Estimates, from a fitted model

For each compound: ML-estimated elastic stiffness constant C12 [GPa]; ML-estimated modulus of compression [gigapascals]; ML-estimated volume per atom V₀ [Å³]; ML-estimated formation enthalpy [eV per atom]
Mo₃As₇ | 90 153 17.06 -0.27
Cd₂Mg | 38 45.6 21.2 -0.07
Si₀.₉₉N₀.₀₁ (Fd3̄m) | 64 96 19.93 -0.04
Mn₀.₁₁Ir₀.₈₉ | 180 314 14.05 -0.08
Si2SnTa5 | 130 202 16.76 -0.43
In₂Cr₂Li₃F₁₅ | 34 52 11.93 -2.95
V5NiRu2 | 150 232 13.33 -0.25
Pt0.86Rh0.14 | 240 270 14.90 0.01